Machine-learning estimates, not calculations

1. beta-Si3N4, Re on Si's site next to Te on N's site: ML-HSE06 (remark: shallow levels aren't counted) transition level below conduction band (0/-1) 1.37 eV
2. sapphire (Al2O3), Mn on Al's site next to Y on Al's site: ML-HSE06 (remark: shallow levels aren't counted) E_C − ε(0/-1) 4.49 eV
3. wurtzite BeO, B substituting for Be immediately neighbouring the Na interstitial: ML-predicted HSE06 (remark: shallow levels aren't counted) transition level below conduction band (0/-2) 2.17 eV
4. cubic Sc2O3 (space group Ia-3), complex of Ga substituting for Sc and Mg at a Sc site: surrogate HSE06 (remark: shallow levels aren't counted) transition level below conduction band (-1/-3) 0.23 eV